Surrogate-model predictions

| Formula | Symmetry | Case | Method | Remark | ε(0/+) − E_v [eV] |
|---|---|---|---|---|---|
| α-Al2O3 | R-3c | nearest-neighbor Sr_Al–Ge_Al pair | ML-HSE06 | shallow levels aren't counted | 0.83 |